{"formula": "K2La6Te9", "sg": "P-31m", "xc": "ML-r2SCAN+rVV10", "shear modulus [GPa]": 14.9}
{"formula": "Cd6GeTe3As2S8", "sg": "Pnna, no. 52", "xc": "ML-r2SCAN+rVV10", "remark": "without LO-TO splitting", "maximum zone-center phonon frequency (no LO-TO splitting) [cm⁻¹]": 378}
{"formula": "Ni29Zn4Y6Sr3", "sg": "R-3m, no. 166", "xc": "ML-r²SCAN", "shear modulus [GPa]": 57}
{"formula": "V9Y2LaO27", "sg": "P-1, no. 2", "xc": "ML-r²SCAN", "ε_∞": 3.86}
{"formula": "Y2Zr3N6(1 1 0) surface", "sg": "C2/m, no. 12", "case": "from the bulk band edges", "xc": "ML-r²SCAN", "VBM depth below vacuum [eV]": 3.96}
{"formula": "Ti(0001)/Ba2ZrO4(001)", "xc": "ML-r2SCAN+rVV10 with HSE06 band edges", "remark": "this method failed a lab check", "E_c − E_F at the interface [eV]": 0.18}
{"formula": "GdF3", "sg": "Cmc21, no. 36", "xc": "ML-r²SCAN", "effective mass of holes [m0]": 7.0}
{"formula": "GaAs0.25Sb0.75/InAs heterojunction on InAs(001)", "xc": "ML-HSE06 + SOC", "remark": "this method failed a lab check", "conduction band discontinuity ΔE_c (positive if higher in InAs) [eV]": -0.60}